These notes report only estimates from a machine-learned model of what the named methods would give, not calculations or measurements. Some random noise has been added.

We report the ML-predicted DFT-r2SCAN minimum segregation energy (interface minus semiconductor interior, at the most favourable site) for the titanium interstitial at the buried interface of Sc<sub>2</sub>Pt-covered Si(110) (remark: an idealized interface) as -0.8 eV.
If you need the interfacial segregation energy for one magnesium atom in place of a host Si atom placed at the Nb-on-Si(100) interface (remark: an idealized interface), ML-predicted DFT-r2SCAN gives -1.9 eV.
Estimated segregation energy (negative when the best interface site is more stable than a site inside the semiconductor) for scandium at an interstitial site at the plane of contact between Ti<sub>2</sub>AlN and Si(110) (remark: an idealized interface) (ML-predicted DFT-r2SCAN): about -3.2 eV.
For the bulk-to-interface transfer energy (dopant energy at the best interface site minus that in the semiconductor) of a single carbon interstitial located at the SiGe(100)/In (body-centred tetragonal) boundary (remark: an idealized interface), ML-predicted DFT-r2SCAN yields -1.8 eV.
Our ML-predicted DFT-r2SCAN estimate of the segregation energy per dopant atom for an extra sulfur atom between lattice sites at the interface of Si(110) with an overlayer of Pt<sub>2</sub>Sn<sub>3</sub> (remark: an idealized interface) is -3.58 eV.
ML-predicted DFT-r2SCAN predicts the energy of segregation (dopant at the optimal interface site minus dopant in the semiconductor) for one tin atom in place of a host Si atom at the interface between Os and Si(100) (remark: an idealized interface) to be about -0.9 eV.
Method: ML-predicted DFT-r2SCAN; property: dopant segregation energy; structure: one chromium atom in an interstitial position in the interfacial region of TiAl<sub>3</sub>/Si(100) (remark: an idealized interface); value: -1.56 eV.
For a single platinum interstitial at the Si(110) face beneath a layer of WN (WC type) (remark: an idealized interface), the ML-predicted DFT-r2SCAN best-site segregation energy is -0.9 eV.
Entry for an interstitial palladium atom at the boundary between SiGe(100) and a film of Ta<sub>2</sub>Si (remark: an idealized interface): ML-predicted DFT-r2SCAN segregation energy per atom (most stable interface position minus a position inside the semiconductor) = -1.9 eV.
For reference, the ML-predicted DFT-r2SCAN segregation energy per atom (most stable interface position minus a position inside the semiconductor) for the TaNi<sub>2</sub>Ga/Ge(100) heterointerface hosting the sulfur-on-Ge substitution (remark: an idealized interface) is -1.7 eV.
Result for arsenic on the Si sublattice at the interface that Si(110) forms with PtAl<sub>2</sub> (relaxed from COD 9009032) (remark: an idealized interface), ML-predicted DFT-r2SCAN level, interfacial segregation energy (energy at the preferred interface site, taking the semiconductor interior as zero): about -1.12 eV.
For the HfGa<sub>2</sub>/Ge(100) heterointerface hosting carbon on a host lattice site (remark: an idealized interface), we find the ML-predicted DFT-r2SCAN best-site segregation energy to be -1.41 eV.
The ML-predicted DFT-r2SCAN result for the segregation energy (final minus initial energy as the dopant leaves the semiconductor interior for the best interface site) of the VGe<sub>2</sub>/SiGe(100) heterointerface hosting the Co_i defect (remark: an idealized interface) is -2.1 eV.
Checked the ML-predicted DFT-r2SCAN interfacial segregation energy (energy at the preferred interface site, taking the semiconductor interior as zero) for the Sr/Si(110) heterointerface hosting tantalum at an interstitial site (remark: an idealized interface) and got -0.7 eV.
Property: dopant segregation energy (positive if the dopant prefers the semiconductor interior to every interface site); system: the Ru_i defect at the interface that Si(111) forms with Li (remark: an idealized interface); ML-predicted DFT-r2SCAN value: -0.55 eV.
Based on ML-predicted DFT-r2SCAN, the segregation energy (best interface site versus semiconductor bulk, negative values favour pile-up) for the magnesium-on-Si substitution sitting between the MoIr film and the SiGe(100) surface (remark: an idealized interface) is estimated at -1.75 eV.
If ML-predicted DFT-r2SCAN is used for the Cu (fcc)/Si(111) interface with an interstitial aluminum atom (remark: an idealized interface), the resulting minimum segregation energy (interface minus semiconductor interior, at the most favourable site) is -1.0 eV.
Checked the ML-predicted DFT-r2SCAN interface segregation energy for aluminum occupying one Si site at the boundary between Si(111) and a film of YGa<sub>2</sub> (remark: an idealized interface) and got -1.04 eV.
